ML estimates (not calculations).

When the (112) facet of CaZn2Al2 (I4/mmm) is calculated with ML-RPBE, the N adsorption energy (RPBE) is -0.62 eV.
We ran ML-r2SCAN on the (103) facet of CaAu2Ge2 (I4/mmm) and found that its r2SCAN-calculated adsorption energy E_ads for CO is -0.50 eV.
When the (10-17) facet of Pb3Ni2V5 (R-3m) is calculated with ML-RPBE, the C adsorption energy (RPBE) is 1.71 eV.
When the (111) facet of ThSc6Al7Fe5Sn3 (Pm-3m) is calculated with ML-RPBE, the C adsorption energy (RPBE) is 1.49 eV.
When the (0001) facet of LaCo6Si4 (P-6m2) is calculated with ML-r2SCAN, the ΔE_Cl* (r2SCAN) is -2.41 eV.
When the (10-1) facet of V3NiP2 (Pm) is calculated with ML-RPBE, the C adsorption energy (RPBE) is 1.51 eV.
We ran ML-RPBE on the (112) facet of CaMgAl3 (I4mm) and found that its C adsorption energy (RPBE) is 2.63 eV.
We ran ML-RPBE on the (001) facet of Cr15GeBi3 (Amm2) and found that its adsorption energy of CH3 calculated with the RPBE functional is 0.95 eV.